1. amorphous Co67Sn33 oxide: ML-r2SCAN+rVV10 (remark: a learned potential made the glass) formation energy -1.7 eV/atom
2. Ge$_{5}$As$_{12}$Te$_{83}$ glass (at.%): ML-r2SCAN+rVV10 (remark: a learned potential made the glass) formation energy 0.1 eV/atom
3. amorphous Mo72Ti25N3: ML-DFT-r2SCAN (remark: a learned potential made the glass) formation energy 0.1 eV/atom
4. amorphous Pb64B18Al18: ML-DFT-r2SCAN (remark: a learned potential made the glass) formation energy 0.1 eV/atom
5. Sb$_{32}$Se$_{30}$S$_{38}$ glass (at.%): ML-r2SCAN+rVV10 (remark: a learned potential made the glass) formation energy -0.1 eV/atom
6. Y$_{0.88}$Sr$_{0.09}$Al$_{0.03}$O$_{1.189}$N$_{0.178}$ glass: ML-r2SCAN+rVV10 (remark: a learned potential made the glass) formation energy -3.4 eV/atom
7. Si$_{8}$C$_{86}$N$_{6}$ glass (at.%, ρ = 3.057 g/cm³): ML-r2SCAN+rVV10 (remark: a learned potential made the glass) formation energy 0.5 eV/atom
8. amorphous N41Si29H30 at 2.581 g/cm³: ML-r2SCAN+rVV10 (remark: a learned potential made the glass) formation energy -0.8 eV/atom